These calculated values have been blurred a little, so none is exact

Crystal, Case, Method, Remark, ε(3+/2+) − Ev [eV]
baddeleyite-type HfO₂, S-F pair (S_{O}–Fᵢ), approximate HSE, S_O–F_i(+3) can rearrange into a lower defect; S_O–F_i can rearrange into a lower defect; the host may rearrange around S_O–F_i(+3), 1.32